Values estimated by a neural network for known or invented materials

crystal	symmetry	functional	energy offset between the first and second valence bands [eV]
Li5IBr2Cl4	P6_3/m	ML-r2SCAN+rVV10	0.034